Estimates for ideal, clean interfaces

| formula | functional | work of separation [J m-2] |
|---|---|---|
| tetragonal WSi2(001) on top of MgCu2-type YPt2(110) | ML-predicted r2SCAN+rVV10 | 3.82 |
| Fd-3m LaNi2(111) on Pmmn CuTe(001) | ML-predicted r2SCAN+rVV10 | 1.54 |